Properties predicted by machine learning for known or invented materials.

TmPd3Zr2 (P-3m1); ML-r2SCAN (remark: 4f levels left out); estimated energy band gap 0.00 eV
As2Te3 (P2), interstitial Te; ML-HSE06 (remark: further charges may be stable); (0/+1) defect level above the top of the valence band 0.46 eV
Ba8GaGe2 (C2/m); ML-HSE06; estimated energy band gap 0.00 eV
In(101) bonded to Ti-terminated TiB2(0001); ML-r2SCAN+rVV10 (remark: this method failed a lab check); work of separation W_sep 3.25 J m-2